Machine-learning estimates, not calculations

| Crystal | Functional | Remark | W<sub>sep</sub> [J m-2] |
|---|---|---|---|
| R-3m LiPb(11-20) on I4/mmm Mn3Ga(001) | ML-predicted r²SCAN+rVV10 | - | 1.86 |
| R-3m Ge<sub>4</sub>As<sub>2</sub>Te<sub>7</sub>(0001) with a Pnma Co<sub>2</sub>Si(101) overlayer | ML-predicted r²SCAN+rVV10 | this method failed a lab check: work of separation | 1.83 |
| Pm-3m ScPt3(110) on P-43m Cu3VS4(110) | ML-predicted r²SCAN+rVV10 | this method failed a lab check: work of separation | 2.12 |
| Fm-3m Li<sub>2</sub>Te(110) with a P6<sub>3</sub>/mmc Ru(0001) overlayer | ML-predicted r²SCAN+rVV10 | this method failed a lab check: work of separation | 1.35 |
| C2/m Sr<sub>2</sub>Ru<sub>3</sub>O<sub>10</sub>(100) with a Fm-3m Rh(110) overlayer | ML-predicted r²SCAN+rVV10 | - | 2.1 |
| P6<sub>3</sub>/mmc Zr<sub>2</sub>N<sub>2</sub>S(0001) with a P3<sub>1</sub>21 GaAsO<sub>4</sub>(0001) overlayer | ML-predicted r²SCAN+rVV10 | - | 1.71 |
| Fm-3m Mg2Ge(111) on P21/c Ba2Bi2O5(100) | ML-predicted r²SCAN+rVV10 | - | 0.79 |
| TiAl(101) deposited on Nb<sub>2</sub>C(01−12) (anti-CdI2 structure) | ML-predicted r²SCAN+rVV10 | this method has passed no lab check, and failed one on pairs that react | 3.31 |
| R-3 MgTiO<sub>3</sub>(01-12) with a P2<sub>1</sub>/m ZrSe<sub>3</sub>(001) overlayer | ML-predicted r²SCAN+rVV10 | - | 0.4 |
| Os(0001) on LaPO4(001) (monazite structure) | ML-predicted r²SCAN+rVV10 | this method failed a lab check: a work of adhesion's change between two substrates | 1.01 |
| Ccce AuSn<sub>4</sub>(001) with a P4/mmm PdHg(110) overlayer | ML-predicted r²SCAN+rVV10 | - | 1.48 |
| I-4 Ni<sub>3</sub>P(101) with a Pm-3m MgPd(110) overlayer | ML-predicted r²SCAN+rVV10 | - | 2.68 |
| I4<sub>1</sub>/a CaWO<sub>4</sub>(001) with a Pm-3m LaAlO<sub>3</sub>(100) overlayer | ML-predicted r²SCAN+rVV10 | - | 1.6 |
| Pm-3m VRh3(110) on Cmcm La3TaO7(001) | ML-predicted r²SCAN+rVV10 | this method failed a lab check: work of separation | 2.59 |
| Ir(001) deposited on B-ended ReB<sub>2</sub>(0001) (rhenium diboride structure) | ML-predicted r²SCAN+rVV10 | this method has passed no lab check, and failed one on pairs that react | 4.45 |
| Fd-3m LiGa(111) with a Fd-3m Bi<sub>2</sub>Ir<sub>2</sub>O<sub>7</sub>(111) overlayer | ML-predicted r²SCAN+rVV10 | - | 2.23 |
| Pm-3m Pd<sub>3</sub>Sn(111) with a P-6m2 TaN(10-10) overlayer | ML-predicted r²SCAN+rVV10 | - | 1.59 |
| Ni(001) on Si2N2O(110) (sinoite structure) | ML-predicted r²SCAN+rVV10 | this method failed its lab check | 2.32 |
| Cmc2<sub>1</sub> Sr<sub>2</sub>Nb<sub>2</sub>O<sub>7</sub>(010) with an I4/mmm Sr<sub>2</sub>TiO<sub>4</sub>(001) overlayer | ML-predicted r²SCAN+rVV10 | - | 1.1 |
| P63/mmc V2AlC(0001) on Pnma GeSe(100) | ML-predicted r²SCAN+rVV10 | this method failed a lab check: work of separation | 2.86 |
| Pm-3m SrTiO<sub>3</sub>(110) with a P-6m2 MoC(10-10) overlayer | ML-predicted r²SCAN+rVV10 | this method failed a lab check: work of separation | 1.31 |
| P4/mbm YB<sub>4</sub>(100) with a Pbcn Mo<sub>2</sub>C(101) overlayer | ML-predicted r²SCAN+rVV10 | - | 3.76 |
| Cmcm CaAg(010) with an I4/mmm NbPd<sub>3</sub>(112) overlayer | ML-predicted r²SCAN+rVV10 | - | 2.35 |
| Amm2 BaTiO<sub>3</sub>(100) with a Cmc2<sub>1</sub> Rb<sub>2</sub>Se<sub>3</sub>(010) overlayer | ML-predicted r²SCAN+rVV10 | - | 0.75 |